According to ML-r²SCAN+rVV10, Hf₃Te₂(001) [I4/mmm] grown on SnO₂(100) [P4₂/mnm] (remark: this method failed a lab check) has a work of separation of 0.45 J/m².
According to ML-r²SCAN with HSE06 band edges, V_O in Al₃NbO₆ (R3̄, #148) (remark: further charges may be stable) has a transition level above valence band (+1/0) of 1.06 eV.
According to ML-r²SCAN+rVV10, the (100) surface of ZrSn₂S₄ (Pbam, #55) has an ionization energy of 5.29 eV.
According to ML-r2SCAN meta-GGA, melt-quenched amorphous (SiO₂)₀.₇₈₁(ZrO₂)₀.₁₅(B₂O₃)₀.₀₇ (remark: a learned potential made the glass) has a static dielectric constant of 4.87.
According to ML-r2SCAN meta-GGA, a crystalline TaAlN₂/HfO₂ gate stack (remark: a learned potential made the glass) has a unrelaxed work of separation of 2.59 J/m².
At the ML-r²SCAN with HSE06 band edges level, AlGaSb₂(110) covered by ScGa (remark: this method failed a lab check) shows an electron barrier of 0.31 eV.
According to ML-r²SCAN+rVV10, C6H10N8O5 (P-1) has a mean electron effective mass of 10.2 m_e.
According to ML-r2SCAN meta-GGA, GaP(001) covered by Au has an interface energy of 0.66 J/m².
At the ML-r2SCAN meta-GGA level, Rb3AcBi2O6 (P-3m1) shows a mean linear thermal expansion at 300 K of 14.8 ppm/K.
At the ML model of a dielectric-dependent hybrid+SOC level, the CaZr₀.₅Ge₀.₅O₃–Ca₀.₅Pb₀.₅HfO₃ heterointerface on GdScO₃(001) (remark: this method failed a lab check) shows an electron barrier from the first layer into the second of -0.57 eV.
According to ML-r2SCAN meta-GGA, InAs(001) covered by Ta₂AlC has an interface energy of 0.56 J/m².
According to ML-r²SCAN+U, Ca3VO4 (Pm-3m) has a hole mass of 6.8 m_e.